# ML estimates for possibly hypothetical materials (not simulated directly)

[an ML model of a dielectric-dependent hybrid+SOC] YInO3/PbTi0.5Ge0.5O3 on Ba0.5Sr0.5TiO3(001) (remark: this method failed a lab check): CBM of the second layer relative to the first layer = -0.88 eV
[an ML model of a dielectric-dependent hybrid+SOC] SrxPb1−xTiO3 (x = 0.5)–SrHfO3 heterointerface (substrate: SrHfO3(001)) (remark: this method failed a lab check): CBM of the second layer relative to the first layer = 2.43 eV
[an ML model of a dielectric-dependent hybrid+SOC] NaTaxSb1−xO3 (x = 0.25)–BiScO3 heterointerface (substrate: BaSnO3(001)) (remark: this method failed a lab check): CBM of the second layer relative to the first layer = 1.22 eV
[an ML model of a dielectric-dependent hybrid+SOC] β-In0.25Ga1.75O3/β-Al1.5Ga0.5O3 on β-AlGaO3(010) (remark: this method failed a lab check): CBM of the second layer relative to the first layer = 1.86 eV
[an ML model of a dielectric-dependent hybrid+SOC] BaxSr1−xTiO3 (x = 0.5)–NaxAg1−xTaO3 (x = 0.5) heterointerface (substrate: KTaO3(001)) (remark: this method failed a lab check): CBM of the second layer relative to the first layer = 0.36 eV
[an ML model of a dielectric-dependent hybrid+SOC] BaSnO3–PbTixGe1−xO3 (x = 0.25) heterointerface (substrate: K0.5Ag0.5NbO3(001)) (remark: this method failed a lab check): CBM of the second layer relative to the first layer = 0.45 eV
[an ML model of a dielectric-dependent hybrid+SOC] BaGeO3–AgNbO3 heterointerface (substrate: SrHfO3(001)) (remark: this method failed a lab check): CBM of the second layer relative to the first layer = 1.01 eV
[an ML model of a dielectric-dependent hybrid+SOC] β-AlxIn1−xGaO3 (x = 0.75)–β-Al1.25In0.25Ga0.5O3 heterointerface (substrate: β-Al0.5In0.5GaO3(010)) (remark: this method failed a lab check): CBM of the second layer relative to the first layer = 0.21 eV